formula, space group, case, method, remark, result
LaMg₂NbN₄, "Pmn2₁, no. 31", C incorporated on the N sublattice (C_N), ML-HSE06, further charges may be stable, transition level ε(+/0) measured from the VBM 0.7 eV
(010)-oriented ZrPFe surface, "Amm2, no. 38", -, ML-r2SCAN, -, WF 3.8 eV